Surrogate-model predictions

compound  space group  system  method  remark  result
sinoite (Si2N2O)  -  N vacancy with Nb at a site normally held by Si as its nearest neighbour  ML-predicted HSE06  shallow levels aren't counted  E(+2/+1) − E_VBM 1.59 eV
zinc-blende BAs  -  single Al atom replacing B immediately neighbouring a vacancy on the As sublattice  ML-HSE06  shallow levels aren't counted  thermodynamic charge transition level (0/-1) from the valence band 1.19 eV
zinc-blende CdTe  -  Zr at a Cd site beside substitutional Cl on the Te sublattice  ML-estimated HSE06  shallow levels aren't counted  thermodynamic +3/+1 level above the valence band 0.92 eV
α-quartz SiO2  P3221  1NN complex of the Zr-on-Si substitution with a single C interstitial  surrogate HSE06  shallow levels aren't counted  +2/+1 thermodynamic level (from VBM) 2.13 eV
wurtzite GaN  P63mc  tantalum in place of one gallium atom beside sodium in place of one gallium atom  surrogate HSE06  shallow levels aren't counted  +1/0 thermodynamic level (from VBM) 0.41 eV
bixbyite In2O3  -  Co_i defect in the first coordination shell of a single In vacancy  ML-predicted HSE06  shallow levels aren't counted  energy of the 0/-1 transition above the valence band top 1.74 eV
polar orthorhombic HfO2  -  single Y atom replacing Hf with Mo occupying one Hf site as its nearest neighbour  ML-estimated HSE06  shallow levels aren't counted  -2/-3 thermodynamic level (from VBM) 5.32 eV
monoclinic ZrO2  P21/c  Sc on the Zr sublattice directly beside Ba occupying one Zr site  surrogate HSE06  shallow levels aren't counted  transition level above valence band (-1/-3) 2.02 eV
B1 MgO  -  As_Mg-N_i pair  ML-estimated HSE06  shallow levels aren't counted  ε(-1/-2) − E_V 5.53 eV
C  Fd-3m  complex of Sn on the C site and interstitial Li  ML-HSE06  shallow levels aren't counted  transition level above valence band (0/-1) 4.04 eV
hexagonal GeO2  -  hafnium substituting for germanium beside a Fe_Ge substitution  ML-predicted HSE06  shallow levels aren't counted  E(0/-1) − E_VBM 3.16 eV
2H-AlN  -  substitutional Ga on the Al sublattice next to an extra, interstitial Co atom  ML-predicted HSE06  shallow levels aren't counted  E(+2/+1) − E_VBM 1.63 eV